# Properties predicted by machine learning for real and hypothetical materials

NaSF5 (space group No. 62) was studied in ML-r2SCAN meta-GGA, where its high-frequency dielectric constant equals 2.00.
MgSc2O4 (space group No. 91) was studied in ML-HSE06 hybrid DFT, where its high-frequency dielectric constant equals 3.55.